Surrogate-model predictions

At the surrogate r2SCAN+rVV10 level, NbRu(101)/CuScO2(10-10) (remark: this method failed a lab check: work of separation) shows an interfacial work of separation of 1.9 J/m^2.

At the surrogate r2SCAN+rVV10 level, Na2Te(111)/BaSnF6(11-20) shows an interfacial work of separation of 0.4 J/m^2.

According to surrogate r2SCAN+rVV10, Ir2Si(010)/MgB2(0001) has an interfacial work of separation of 4.4 J/m^2.

According to surrogate r2SCAN+rVV10, TaRu(111)/Sr2PdO3(001) (remark: this method failed a lab check: work of separation) has an interfacial work of separation of 2.9 J/m^2.

According to surrogate r2SCAN+rVV10, ZnSiAs2(101)/AlAs(110) has an interfacial work of separation of 0.9 J/m^2.

At the surrogate r2SCAN+rVV10 level, CuAl(001)/HoS(100) shows an interfacial work of separation of 1.8 J/m^2.

According to surrogate r2SCAN+rVV10, I41/amd GdVO4(100) on I41/amd TbVO4(100) has an interfacial work of separation of 1.5 J/m^2.

At the surrogate r2SCAN+rVV10 level, ZrTe3(001)/LaSeF(10-10) (remark: this method failed a lab check: work of separation) shows an interfacial work of separation of 0.2 J/m^2.

At the surrogate r2SCAN+rVV10 level, TaN(10-11) (P-62m)/Ta(111) shows an interfacial work of separation of 4.1 J/m^2.

According to surrogate r2SCAN+rVV10, FeNi(001)/LaH2(111) has an interfacial work of separation of 1.9 J/m^2.

At the surrogate r2SCAN+rVV10 level, Fd-3m Si(111) on Pnma SrCaSi(100) shows an interfacial work of separation of 1.7 J/m^2.

According to surrogate r2SCAN+rVV10, NbRu(101)/cubic TaN(100) has an interfacial work of separation of 4.1 J/m^2.

At the surrogate r2SCAN+rVV10 level, cubic CsPbBr3(110)/BaO(100) shows an interfacial work of separation of 0.3 J/m^2.

According to surrogate r2SCAN+rVV10, YZn(111)/NiSi2(111) has an interfacial work of separation of 2.7 J/m^2.

According to surrogate r2SCAN+rVV10, Ga(010) on Ta-terminated Ta2N(0001) (remark: this method has passed no lab check, and failed one on pairs that react) has an interfacial work of separation of 3.7 J/m^2.

At the surrogate r2SCAN+rVV10 level, I-42d SiO2(001) on Pnma SrY2O4(001) shows an interfacial work of separation of 2.1 J/m^2.

According to surrogate r2SCAN+rVV10, NaLuS2(10-14)/Ag2ZnSnS4(001) has an interfacial work of separation of 0.8 J/m^2.

At the surrogate r2SCAN+rVV10 level, GdGaO3(100)/NaMgF3(001) shows an interfacial work of separation of 2.1 J/m^2.

According to surrogate r2SCAN+rVV10, YNi2(110)/Pt2B(0001) has an interfacial work of separation of 4.2 J/m^2.

At the surrogate r2SCAN+rVV10 level, P4/nmm ZrSiS(001) on I4/mmm K2MgH4(001) (remark: this method failed a lab check: work of separation) shows an interfacial work of separation of 0.3 J/m^2.

According to surrogate r2SCAN+rVV10, PbI2(0001) [4H polytype]/TlI(010) has an interfacial work of separation of 0.2 J/m^2.

According to surrogate r2SCAN+rVV10, HoMg(100)/CeO2(110) (remark: this method failed a lab check: work of separation) has an interfacial work of separation of 3.1 J/m^2.

According to surrogate r2SCAN+rVV10, P42/mnm Bi2MgO6(100) on R-3m NaHF2(01-12) has an interfacial work of separation of 0.9 J/m^2.

At the surrogate r2SCAN+rVV10 level, In(110)/ZrB12(100) shows an interfacial work of separation of 2 J/m^2.